According to ML-r²SCAN+rVV10 with HSE06 band edges, the cubic KF(100)/trigonal GeO2(10-10) interface has a band offset VBM(KF) − VBM(GeO2) of -0.40 eV.
At the ML-r²SCAN+rVV10 with HSE06 band edges level, the trigonal Tm2O2S(0001)/hexagonal SrAs(10-10) interface (remark: 4f levels left out) shows a band offset VBM(Tm2O2S) − VBM(SrAs) of -2.47 eV.